Estimated by a model fitted to DFT

| compound | method | work of separation [J/m²] |
|---|---|---|
| orthorhombic BaPd(010) on a tetragonal TiH₂(101) substrate | ML-r2SCAN+rVV10 | 0.9 |
| cubic AuZn(100) on an orthorhombic Cu₂GeTe₃(010) substrate | ML-r2SCAN+rVV10 | 1.2 |